Rough figures, taken from calculations and perturbed at random.

With the approximate r²SCAN+rVV10 with HSE06 band edges functional, the p-type SBH for F-43m GaN(110) contacted by P6/mmm ZrB2(10-11) (remark: this method failed a lab check: a barrier's change between two metals on one substrate) works out to 1.8 eV.
Approximate r²SCAN with HSE06 band edges p-type SBH for AlSb(001) with a MnCu2Al overlayer (remark: this method failed its lab check): 0.5 eV.
With approximate r²SCAN with HSE06 band edges, the p-type SBH for YNi5 on GaN(000-1) (remark: this method failed its lab check) is about 2.47 eV.
Result for I-42d ZnSnP2(101) contacted by P6_3/mmc Hf(0001) (remark: this method failed a lab check: a barrier's change between two metals on one substrate), approximate r²SCAN+rVV10 with HSE06 band edges level, p-type SBH: about 0.09 eV.
If you need the p-type SBH for P-6m2 WN(10-10) on Pbcn CaB2O4(001) (remark: this method failed a lab check: a barrier's change between two metals on one substrate), approximate r²SCAN+rVV10 with HSE06 band edges gives about 3.8 eV.
Estimated p-type SBH for Rh2Si on ZnTe(001) (remark: this method failed a lab check: a barrier's change between two contacts on one III–V crystal; this method failed a lab check: a barrier's change between two nitrides or other such compounds on Si or Ge) (approximate r²SCAN with HSE06 band edges): 1.0 eV.
Estimated p-type SBH for monolayer MoTe2 on Mg(0001) (remark: this method failed a lab check: a barrier's change between two contacts, against spectra) (approximate r²SCAN+rVV10 with HSE06 band edges): 1.0 eV.
Estimated p-type SBH for the TiN(100)/ML ZrSe3 junction (remark: the sheet didn't stay whole; this method failed a lab check: a barrier's change between two contacts, against spectra) (approximate r²SCAN+rVV10 with HSE06 band edges): 1.04 eV.
The approximate r²SCAN+rVV10 with HSE06 band edges prediction for the p-type SBH of Cmc2_1 Al4CO4(010) contacted by P4_2/mnm IrO2(101) (remark: this method failed a lab check: a barrier's change between two metals on one substrate) is 2.69 eV.
With exchange and correlation described by approximate r²SCAN with HSE06 band edges, the p-type SBH for a-HfO2 with a crystalline Zr3HfN4 overlayer, with 7 O/nm² at the interface (remark: a learned potential made the glass; doubtful) is 3.1 eV.
The approximate r²SCAN with HSE06 band edges result for the p-type SBH of 3C-SiC(110) with a FeCo2Ga overlayer (remark: this method failed its lab check) is 1.6 eV.
The approximate r²SCAN+rVV10 with HSE06 band edges value of the p-type SBH for the RhTe2/ML PtTe2 junction (remark: this method failed a lab check: a barrier's change between two contacts, against spectra) is -0.40 eV.
We consider a-Nb0.9Er0.1O1.75N0.44 in contact with 4H-SiC (remark: a learned potential made the glass; 4f levels left out), for which the approximate r²SCAN with hybrid band edges valence-edge offset (hole barrier) is 2.0 eV.
